Neural-network predictions for materials that may not exist (not calculations)

Q: What does ML-r2SCAN+rVV10 with HSE06 band edges give for the SrTe(100) (Fm-3m)/Ge2Sb2Te5(0001) (P-3m1) interface?
A: The valence band offset of SrTe with respect to Ge2Sb2Te5 is -0.13 eV.

Task: estimate the ML-r2SCAN result for Ra2FeInAsO3 (space group P4/nmm).
Answer: m_h* 0.88 mₑ

Q: What does ML-r2SCAN+rVV10 with HSE06 band edges give for I-42m Zr3GeO8(001) on Fm-3m HgF2(100)?
A: The valence band offset of Zr3GeO8 with respect to HgF2 is 0.46 eV.

Task: estimate the ML-r2SCAN result for a (114)-oriented Si1 Sn1 Zn1 Zr1 surface (space group I-4m2).
Answer: work function Φ 4.29 eV